Machine-learning estimates, not calculations

With ML-predicted DFT-HSE06, we obtain for a beryllium–silicon defect pair (Be_{i}–Si_{i}) in Si-I (remark: shallow levels aren't counted) a donor ionization energy (+/0) of 0.6 eV. Calculations on Na on Si's site next to Nb on Si's site in beta-Si3N4 (space group P63/m) with ML-estimated DFT-HSE06 (remark: shallow levels aren't counted) yield a (3-/4-) thermodynamic transition level below the conduction band edge of 0.08 eV. Calculations on a nitrogen–chromium defect pair (N_{O}–Cr_{i}) in wurtzite ZnO (space group P63mc) with ML-DFT-HSE06 (remark: shallow levels aren't counted) yield a donor ionization energy (+/0) of 0.25 eV. With ML-predicted DFT-HSE06, we obtain for Ba on Si's site next to Cd on Si's site in Si2N2O (space group Cmc21) (remark: shallow levels aren't counted) a (-/2-) thermodynamic transition level below the conduction band edge of 4.14 eV. Calculations on Nb on In's site next to Re on In's site in bixbyite In2O3 (space group Ia-3) with ML-estimated DFT-HSE06 (remark: shallow levels aren't counted) yield a (4+/3+) thermodynamic transition level below the conduction band edge of 1 eV. Calculations on a gallium–selenium defect pair (GaB–SeAs) in cubic BAs with ML-estimated DFT-HSE06 (remark: shallow levels aren't counted) yield a (+/-) thermodynamic transition level below the conduction band edge of 0.09 eV. With estimated DFT-HSE06, we obtain for a silver–oxygen defect pair (AgZn–OS) in zinc blende ZnS (space group F-43m) (remark: shallow levels aren't counted) a donor ionization energy (+/0) of 3.25 eV. With estimated DFT-HSE06, we obtain for K on Ti's site next to Mg on Ti's site in anatase TiO2 (space group I41/amd) (remark: shallow levels aren't counted) a (3-/5-) thermodynamic transition level below the conduction band edge of 1.5 eV. Calculations on As on Cu's site next to F on O's site in Cu2O (space group Pn-3m) with ML-predicted DFT-HSE06 (remark: shallow levels aren't counted) yield a (0/-) thermodynamic transition level below the conduction band edge of 0.28 eV. Calculations on P on Ga's site next to interstitial F in β-Ga2O3 (space group C2/m) with ML-predicted DFT-HSE06 (remark: shallow levels aren't counted) yield a (+/-) thermodynamic transition level below the conduction band edge of 0.27 eV. Calculations on N on B's site next to Zr on B's site in h-BN (space group P63/mmc) with ML-estimated DFT-HSE06 (remark: shallow levels aren't counted) yield a (2+/+) thermodynamic transition level below the conduction band edge of 4.83 eV. Calculations on a hafnium–indium defect pair (HfZn–InZn) in zinc blende ZnSe (space group F-43m) with ML-DFT-HSE06 (remark: shallow levels aren't counted) yield a (2+/+) thermodynamic transition level below the conduction band edge of 0.71 eV. Calculations on a lanthanum–copper defect pair (La_{Sn}–Cu_{i}) in rutile SnO2 (space group P42/mnm) with ML-DFT-HSE06 (remark: shallow levels aren't counted) yield a (2+/+) thermodynamic transition level below the conduction band edge of 2.26 eV. With ML-predicted DFT-HSE06, we obtain for an arsenic–chlorine defect pair (AsCa–ClF) in CaF2 (space group Fm-3m) (remark: shallow levels aren't counted) a (-/3-) thermodynamic transition level below the conduction band edge of 1.53 eV. With estimated DFT-HSE06, we obtain for a vacancy–carbon defect pair (V_{Mg}–C_{i}) in rock salt MgO (remark: shallow levels aren't counted) a (0/-) thermodynamic transition level below the conduction band edge of 2.75 eV. Calculations on a phosphorus–tellurium defect pair (PN–TeN) in alpha-GaN with ML-DFT-HSE06 (remark: shallow levels aren't counted) yield a (3+/2+) thermodynamic transition level below the conduction band edge of 2.77 eV. Calculations on an aluminum–potassium defect pair (Al_{Y}–K_{i}) in cubic Y2O3 with estimated DFT-HSE06 (remark: shallow levels aren't counted) yield a donor ionization energy (+/0) of 0.61 eV. With ML-predicted DFT-HSE06, we obtain for a silver–manganese defect pair (Ag_{Al}–Mn_{i}) in theta-Al2O3 (space group C2/m) (remark: shallow levels aren't counted) a (-/2-) thermodynamic transition level below the conduction band edge of 1.01 eV. Calculations on a phosphorus–tellurium defect pair (PGe–TeGe) in alpha-Ge with ML-predicted DFT-HSE06 (remark: shallow levels aren't counted) yield a (2+/+) thermodynamic transition level below the conduction band edge of 0.6 eV. With estimated DFT-HSE06, we obtain for Ga on Sc's site next to P on O's site in cubic Sc2O3 (space group Ia-3) (remark: shallow levels aren't counted) a (-/3-) thermodynamic transition level below the conduction band edge of 0.05 eV. Calculations on a gallium–rhenium defect pair (GaP–ReIn) in zinc blende InP (space group F-43m) with surrogate DFT-HSE06 (remark: shallow levels aren't counted) yield a donor ionization energy (+/0) of 0.92 eV. With surrogate DFT-HSE06, we obtain for a nitrogen–cobalt defect pair (N_{C}–Co_{i}) in cubic diamond (C) (remark: shallow levels aren't counted) a (0/-) thermodynamic transition level below the conduction band edge of 0.19 eV. Calculations on Ga on Ce's site next to Na on Ce's site in ceria (CeO2) (space group Fm-3m) with ML-DFT-HSE06 (remark: shallow levels aren't counted) yield a (2-/4-) thermodynamic transition level below the conduction band edge of 1.88 eV. Calculations on I on O's site next to interstitial vanadium (V, which isn't a vacancy) in hexagonal La2O3 (space group P-3m1) with estimated DFT-HSE06 (remark: shallow levels aren't counted) yield a (0/-) thermodynamic transition level below the conduction band edge of 0.64 eV.